At the ML-HSE06 with spin–orbit coupling level, In0.6875Ga0.3125As/Hg0.5Zn0.5S on GaAs(110) (remark: this method failed a lab check) shows an electron barrier from the first layer into the second of -0.3 eV. At the ML-HSE06 with spin–orbit coupling level, the InAs/MgTe interface, (110) orientation, at the in-plane lattice constant of In$_{0.375}$Al$_{0.625}$As (remark: this method failed a lab check) shows an electron barrier from the first layer into the second of 1.1 eV. At the ML-HSE06 with spin–orbit coupling level, the AlP$_{1-x}$Sb$_{x}$ (x = 0.6875)/Al$_{0.625}$Ga$_{0.375}$As$_{0.625}$Sb$_{0.375}$ interface, (001) orientation, at the in-plane lattice constant of GaSb (remark: this method failed a lab check) shows an electron barrier from the first layer into the second of 0.0 eV. According to ML-HSE06 with spin–orbit coupling, the In$_{0.3125}$Al$_{0.6875}$As$_{0.0625}$P$_{0.9375}$/Al$_{0.625}$In$_{0.375}$As$_{0.875}$P$_{0.125}$ interface, (110) orientation, at the in-plane lattice constant of GaAs (remark: this method failed a lab check) has an electron barrier from the first layer into the second of 0.0 eV. At the ML-HSE06 with spin–orbit coupling level, the In$_{0.8125}$Al$_{0.1875}$As$_{0.375}$P$_{0.625}$/In$_{0.1875}$Ga$_{0.8125}$As$_{0.75}$Sb$_{0.25}$ interface, (001) orientation, at the in-plane lattice constant of GaAs (remark: this method failed a lab check) shows an electron barrier from the first layer into the second of -0.1 eV. At the ML-HSE06 with spin–orbit coupling level, the In$_{0.125}$Al$_{0.875}$As$_{0.5625}$Sb$_{0.4375}$/InP$_{1-x}$Sb$_{x}$ (x = 0.1875) interface, (001) orientation, at the in-plane lattice constant of GaAs (remark: this method failed a lab check) shows an electron barrier from the first layer into the second of -0.3 eV. At the ML-HSE06 with spin–orbit coupling level, the Al$_{x}$Ga$_{1-x}$N (x = 0.625)/In$_{0.1875}$Al$_{0.1875}$Ga$_{0.625}$N interface, (10$\bar{1}$0) orientation, at the in-plane lattice constant of In$_{0.125}$Al$_{0.875}$N (remark: this method failed a lab check) shows an electron barrier from the first layer into the second of -1.0 eV. At the ML-HSE06 with spin–orbit coupling level, the InAs$_{1-x}$P$_{x}$ (x = 0.4375)/InAs$_{1-x}$Sb$_{x}$ (x = 0.125) interface, (001) orientation, at the in-plane lattice constant of In$_{0.75}$Ga$_{0.25}$Sb (remark: this method failed a lab check) shows an electron barrier from the first layer into the second of -0.2 eV. According to ML-HSE06 with spin–orbit coupling, the Hg$_{x}$Zn$_{1-x}$Se (x = 0.5)/In$_{0.75}$Ga$_{0.25}$As$_{0.375}$P$_{0.625}$ interface, (110) orientation, at the in-plane lattice constant of InP (remark: this method failed a lab check) has an electron barrier from the first layer into the second of 0.4 eV. According to ML-HSE06 with spin–orbit coupling, the InAs/In$_{x}$Ga$_{1-x}$As (x = 0.625) interface, (001) orientation, at the in-plane lattice constant of GaAs (remark: this method failed a lab check) has an electron barrier from the first layer into the second of 0.1 eV. At the ML-HSE06 with spin–orbit coupling level, the Ge/AlAs$_{1-x}$Sb$_{x}$ (x = 0.0625) interface, (001) orientation, at the in-plane lattice constant of GaAs (remark: this method failed a lab check) shows an electron barrier from the first layer into the second of -0.1 eV. According to ML-HSE06 with spin–orbit coupling, the MgTe/Hg$_{x}$Zn$_{1-x}$Te (x = 0.4375) interface, (110) orientation, at the in-plane lattice constant of CdTe (remark: this method failed a lab check) has an electron barrier from the first layer into the second of -1.4 eV.